Please note that all values here are machine-learned estimates of the indicated method's results, not actual calculations or measurements. Some random noise has been added.

In this work, the bulk-to-interface transfer energy (dopant energy at the best interface site minus that in the semiconductor) for an interstitial Pt atom at the interface that germanium(110) forms with antimony (remark: an idealized interface) at the estimated DFT (r2SCAN) level is -1.21 eV.
The estimated DFT (r2SCAN) prediction for the solute segregation energy (energy with the dopant at its preferred interface site less that with it in the semiconductor) of a single Hf interstitial at the plane of contact between erbium and silicon(110) (remark: an idealized interface) is -2.4 eV.
Note that the estimated DFT (r2SCAN) bulk-to-interface transfer energy (dopant energy at the best interface site minus that in the semiconductor) for Sb on the Si sublattice at the buried interface of Er5Si3-covered silicon(100) (remark: an idealized interface) is -1.1 eV.
This section concerns ZrAg (relaxed from COD 1509569) on silicon(100) with Be at a site normally held by Si at the interface (remark: an idealized interface), whose segregation energy (energy change on moving the dopant from inside the semiconductor to its most stable interface site) in estimated DFT (r2SCAN) is -2.1 eV.
For a system consisting of the lanthanum/SiGe(100) interface with In substituting for Si (remark: an idealized interface), the estimated DFT (r2SCAN) dopant segregation energy (positive if the dopant prefers the semiconductor interior to every interface site) is -1.3 eV.
The predicted dopant segregation energy (positive if the dopant prefers the semiconductor interior to every interface site) for Bi on the Ge sublattice at the buried interface of Ru2Si-covered germanium(110) (remark: an idealized interface), using estimated DFT (r2SCAN), is -1.2 eV.
Estimated DFT (r2SCAN) predicts the segregation energy (final minus initial energy as the dopant leaves the semiconductor interior for the best interface site) for the F interstitial sitting between the iridium monosilicide film and the SiGe(100) surface (remark: an idealized interface) to be -0.8 eV.
The segregation energy (dopant energy at the best interface site minus that inside the semiconductor) for an extra Au atom between lattice sites at the silicon(100) face beneath a layer of rhodium germanide (MnP type) (remark: an idealized interface), according to estimated DFT (r2SCAN), is -2.3 eV.
